# Values estimated by a neural network (not first-principles results)

Task: estimate the ML-r2SCAN meta-GGA result for non-crystalline SiO2-ZrO2 (molar ratio 74:26) (remark: a learned potential made the glass).
Answer: ε(0) 6.21

Task: estimate the ML-r2SCAN meta-GGA result for non-crystalline As37O35Ge17Se11 (remark: a learned potential made the glass).
Answer: ε(0) 10.2

Task: estimate the ML-r2SCAN meta-GGA result for amorphous Hf86Sc10Si4 oxynitride with 12% N (remark: a learned potential made the glass).
Answer: ε(0) 20.0

Q: What does ML-r2SCAN meta-GGA give for non-crystalline Ta2O5-Al2O3-Y2O3 (molar ratio 56:29:15) (remark: a learned potential made the glass)?
A: The ε(0) is 15.2.

Task: estimate the ML-r2SCAN meta-GGA result for non-crystalline Si0.6Ca0.4O0.46N0.76 (remark: a learned potential made the glass).
Answer: ε(0) 11.0

Q: What does ML-r2SCAN meta-GGA give for non-crystalline Ge59Te36As5 (remark: a learned potential made the glass)?
A: The ε(0) is 28.3.

Q: What does ML-r2SCAN meta-GGA give for amorphous C82Ta18 oxide (remark: a learned potential made the glass)?
A: The ε(0) is 7.7.

Q: What does ML-r2SCAN meta-GGA give for non-crystalline Nb2O5-Ga2O3-TiO2 (molar ratio 68.9:19.8:11.3) (remark: a learned potential made the glass)?
A: The ε(0) is 19.6.

Q: What does ML-r2SCAN meta-GGA give for non-crystalline Si0.82B0.18O0.76N0.76 (remark: a learned potential made the glass)?
A: The ε(0) is 5.71.

Task: estimate the ML-r2SCAN meta-GGA result for non-crystalline Bi62N38 (2.821 g/cc) (remark: a learned potential made the glass).
Answer: ε(0) 25.0

Task: estimate the ML-r2SCAN meta-GGA result for non-crystalline Si0.78Al0.22O0.87N0.68 (remark: a learned potential made the glass).
Answer: ε(0) 6.81

Q: What does ML-r2SCAN meta-GGA give for non-crystalline La2O3-TiO2-Nb2O5 (molar ratio 39.8:43.8:16.4) (remark: a learned potential made the glass)?
A: The ε(0) is 24.0.

Q: What does ML-r2SCAN meta-GGA give for amorphous Hf-Si-Y-O-N (cation ratio Hf:Si:Y = 44:35:21, N/(N+O) = 0.35) (remark: a learned potential made the glass)?
A: The ε(0) is 16.0.

Task: estimate the ML-r2SCAN meta-GGA result for non-crystalline Si0.74Sr0.26O0.96N0.52 (remark: a learned potential made the glass).
Answer: ε(0) 8.4

Task: estimate the ML-r2SCAN meta-GGA result for amorphous Ge39Si6Se55 (remark: a learned potential made the glass).
Answer: ε(0) 16.0

Q: What does ML-r2SCAN meta-GGA give for non-crystalline Al0.68Bi0.26Ba0.06O1.22N0.17 (remark: a learned potential made the glass)?
A: The ε(0) is 13.0.